Estimates for ideal, clean interfaces

Compound	Theory	Remark	Work of separation [J/m²]
film of Mo<sub>5</sub>Ge<sub>3</sub>(110) on rubidium auride oxide (110)	ML-estimated r2SCAN+rVV10	this method failed a lab check: work of separation	0.89
film of aluminum nitride (10-10) on disilicon dinitride oxide (010)	ML-estimated r2SCAN+rVV10	-	4.34